A fitted model's guesses for known or invented materials (not calculations)

ML-DFT (r2SCAN) run on Cr in Im-3m, No. 229, single zinc impurity atom finished: dissolution energy from the elemental solute = 0.48 eV
ML-r2SCAN+rVV10 run on LiZrMn6Tl2S14 in P-3m1 finished: predicted electronic band gap = 0.00 eV
ML-DFT (r2SCAN) run on BiScO2 in Pmmn finished: predicted electronic band gap = 0.00 eV
ML-DFT (r2SCAN) run on EuIn in Pm-3m, No. 221, paired In-on-Eu and Eu-on-In antisites, charge: 0 finished: E_f (close antisite pair) = 2.07 eV
ML-hybrid DFT (HSE06) run on Nd2Ti4NiSO15 in P-1 finished: electronic part of the relative permittivity (εel) = 4.30
ML-DFT (r2SCAN) run on KRb3Na2Sn3S9 in P21/m, No. 11 finished: electron band mass = 0.44 m0
ML-DFT (r2SCAN) run on Bi7GaO12 in C2/c, Ga and Bi on each other's sites, charge: 0 finished: E_f (close antisite pair) = 1.60 eV
an ML model of a dielectric-dependent hybrid + spin-orbit coupling run on KTaxNb1−xO3 (x = 0.75)/K0.5Ag0.5Ta0.5Nb0.5O3 heterostructure on a (001) Ba0.5Ca0.5HfO3 substrate (remark: this method failed a lab check) finished: band offset CBM(second layer) − CBM(first layer) = -0.09 eV
ML-r2SCAN+rVV10 run on Fe3RhO in Pmn21, No. 31, (230) facet finished: E_surf = 1.92 J/m²
ML-DFT (r2SCAN) run on CoSc6AlO12 in R-3, No. 148, (12-32) facet finished: ΔE_F* (r2SCAN) = -0.89 eV
ML-DFT (r2SCAN) run on Sc5Ru in C2/m, No. 12 (remark: without LO-TO splitting) finished: top zone-centre optical mode = 245 cm⁻¹
ML-RPBE run on MnCo2ZnAl4 in R-3m, No. 166, (01-11) facet finished: ΔE_OH* (RPBE) = -0.74 eV
ML-r2SCAN+rVV10 with HSE06 band edges run on tetragonal W5Si3(100) deposited on tetragonal CuGaTe2(110) (remark: this method failed a lab check) finished: n-type barrier height = 0.71 eV
ML-r2SCAN+U run on Ca4Hf2Mn2CrSbO16 in Fdd2, No. 43, temperature: 300 K finished: isotopically pure κph = 2.44 W/mK
an ML model of a dielectric-dependent hybrid + spin-orbit coupling run on PbTiO3/SrxPb1−xTiO3 (x = 0.5) heterostructure on a (001) Ba0.5Pb0.5TiO3 substrate (remark: this method failed a lab check) finished: band offset VBM(first layer) − VBM(second layer) = 0.06 eV
ML-DFT (r2SCAN) run on ZnHfN2 in P3m1, No. 156 finished: r2SCAN electronic dielectric constant = 7.44
ML-DFT (r2SCAN) run on FeB6H3Pt2 in P2/c, No. 13, (100) facet finished: E_vac − EF = 4.93 eV
an ML model of the study of adsorption in HSE06 (starting from r2SCAN's structures) run on TlVBi3Se6S2 in P6/mmm, No. 191, (0001) facet finished: HSE06 adsorption energy of H = -0.16 eV
ML-DFT (r2SCAN) run on HfRhIrIn in F-43m, No. 216 finished: free-carrier plasma frequency = 4.50 eV
ML-DFT (r2SCAN) run on Tm2TeO6 in P321, No. 150 finished: electronic part of the relative permittivity (εel) = 3.70
ML-r2SCAN+rVV10 run on C49-type TiSi2(001) covered by Li(110) (remark: this method failed a lab check) finished: separation work = 1.91 J/m²
ML-r2SCAN+rVV10 run on Re(0001)/1L α-In2Se3 (octahedral In down) contact finished: rigid work of separation = 2.92 J/m²
ML-DFT (r2SCAN) run on Hf2CuSbTe12 in P3m1 finished: E_form = -0.36 eV/atom
ML-DFT-PBEsol run on RuTaO4 in I41md finished: modulus of rigidity = 96 GPa